Machine-learned estimates follow: all values approximate what the named method would give, and none is a calculation or measurement. Some random noise has been added.

As for the Sc(0001)-on-CrB-type VB(111) interface carrying S impurities at 8.0e14 cm⁻² (remark: not checked against measurements), the work of separation after relaxation with estimated r2SCAN meta-GGA comes out at 0.88 J/m^2.
For a system consisting of the N_{Ge}–Ti_{Ge} pair in α-Ge, the estimated HSE06 hybrid DFT pairing energy for neutral pair from neutral constituents (isolated defects minus complex) is about 2.2 eV.
The entry for Br(O)-Mo(i) in rutile SnO2 (P42/mnm, No. 136) records the estimated HSE06 hybrid DFT binding energy (positive if they attract) (between neutral defects) as about -0.4 eV.
Question: For Ag(111) on Ti-terminated 211 MAX-type Ti2SC(0001) with N at 2/3 monolayer coverage where the two meet (remark: not checked against measurements), what is the relaxed film-substrate work of separation in estimated r2SCAN meta-GGA? Answer: 0.79 J/m^2.
If you need the association energy for neutral pair from neutral constituents (energy cost of separating the pair) for the Hf–Zr complex (Hf_{Si}–Zr_{i}) in Si, estimated HSE06 hybrid DFT gives 0.9 eV.
The estimated r2SCAN meta-GGA value of the separation energy per unit area (after relaxation, impurity kept on the side that minimizes the energy) for the K(110)-on-calcium hexaboride-type YB6(111) interface carrying a sheet density of 4.2e14 O atoms per cm² (remark: not checked against measurements) is 1.09 J/m^2.
The estimated HSE06 hybrid DFT E_bind (neutral pair from neutral constituents, > 0 is attractive) for Ge on Zr's site next to interstitial Na in ZrSiO4 (I41/amd) is 1.63 eV.
Turning to a single H interstitial at the boundary between Si(001) and a film of YIr (remark: an idealized interface), the estimated r2SCAN meta-GGA segregation energy amounts to -1.8 eV.
The table lists the estimated HSE06 hybrid DFT pairing energy (positive if bound) for neutral pair from neutral constituents for W substituting for Si paired with Cd substituting for Ge in zinc-blende SiGe (ordered arrangement of the alloy atoms) as 0.04 eV.
Method: estimated r2SCAN meta-GGA; property: interface segregation energy; structure: Se substituting for Si at the interface of Ni3B on SiGe(110) (remark: an idealized interface); value: about -2.00 eV.
Q: What is the estimated r2SCAN meta-GGA relaxed work of separation for a film of In(101) on FeB-type TiSi(210) with H at a dose of 9.6e14 cm^-2 at the interface (remark: not checked against measurements)? A: about 0.63 J/m^2.
We report the estimated HSE06 hybrid DFT binding energy (positive if they attract) (between neutral defects) for the Pt(i)–O(Si) complex in diamond cubic Si (Fd-3m, #227) as 2.5 eV.
Estimated r2SCAN meta-GGA puts the film-substrate work of separation (including relaxation, with the impurity remaining on the surface where it is more stable) for the interface between W(110) and fluorite-type ThO2(111) containing a sheet density of 9.2e14 H atoms per cm² (remark: not checked against measurements) at 0.3 J/m^2.
If you need the pairing energy for neutral defects (isolated defects minus complex) for W replacing Ge neighboring C replacing Ge (W_Ge–C_Ge) in zinc blende Si0.5Ge0.5 (F-43m, no. 216, ordered alloy structure), estimated HSE06 hybrid DFT gives 0.0 eV.
For Be occupying one Ge site at the buried interface of Nb-covered Ge(111) (remark: an idealized interface), estimated r2SCAN meta-GGA gives the solute segregation energy (energy with the dopant at its preferred interface site less that with it in the semiconductor) as about -0.51 eV.
Going by estimated r2SCAN meta-GGA, the dopant segregation energy for an interstitial Fe atom at the interface that Si(111) forms with TiGe2 (remark: an idealized interface) should be -2.3 eV.
The estimated r2SCAN meta-GGA data give the dopant segregation energy (positive if the dopant prefers the semiconductor interior to every interface site) for the Zn_Ge substitutional defect at the Nb3Ge/Ge(110) interface (remark: an idealized interface) as about -1.09 eV.
Turning to Cr at an interstitial site at the interface between a-Al2Hf2O7 and Si(001) (remark: an idealized interface; a learned potential made the glass), the estimated r2SCAN meta-GGA segregation energy (energy change on moving the dopant from inside the semiconductor to its most stable interface site) amounts to 0.2 eV.
